Output of a DFT surrogate for real and hypothetical materials (not calculations)

Ho₂ZnO₄ (space group Fd3̄m), at 300 K | ML-r2SCAN+rVV10 | median relaxation time τ of the heat carriers 28.4 ps
Sn₃Zn₆Sr₂ (space group P6̄2m) | ML-r2SCAN | real part of the dielectric constant at a wavelength of 633 nm 14.3
SnGeRh2S8 (space group Amm2) | ML-r2SCAN | DOS at EF 0.329 per eV per atom
IrPu₆F₁₂ (space group R3̄) | ML-r2SCAN | degree of spin polarization of the current 96 %
ScRu/Si(111) contact, with interfacial Zr | ML-r2SCAN with HSE06 band edges (remark: this method failed a lab check) | p-SBH 0.79 eV
NbSrN₃ (space group C2/m) | ML-r2SCAN shifted to the HSE06 gap | E_onset (direct absorption, α = 10/μm) 2.49 eV
Zr2Ir5InSi2 (space group P4/mbm) | ML-r2SCAN | interband contribution to ε2 at 3 eV 16.1
Ga₂Zn₁₅Hf₂ (space group R3̄m) | ML-r2SCAN | spectral width of the hyperbolic regime 0.000 eV
β-zirconium molybdate | ML-r2SCAN | integrated intensity of the strongest infrared absorption band 3063 km/mol
MgSr₂P (space group Fm3̄m) | ML-r2SCAN | spectral reflectance R(λ) at 550 nm 37.4 %
Cs2VSe2S (space group C2/m) | ML-HSE06 | estimated SOC-corrected band gap 2.12 eV
Sn₃Np₈Se₄S (space group F4̄3m) | ML-r2SCAN+rVV10 | small-sphere absorption in water over the 400–700 nm range 17.5 μm²/μm³
Mn₂Dy (space group P6₃/mmc) | ML-r2SCAN | spectral reflectance R(λ) at 650 nm 53.6 %
Ba3CoIr2O9 (space group P63/mmc) | ML-r2SCAN | spectral reflectance R(λ) at 633 nm 18.8 %
Ta₆SiC₃ (space group P2₁/m) | ML-r2SCAN | interband contribution to ε2 at 1 eV 40.4
Pt₂AgS₆ (space group R3m) | ML-r2SCAN | ρλ product along the least favorable axis 109 ×10⁻¹⁶ Ω m²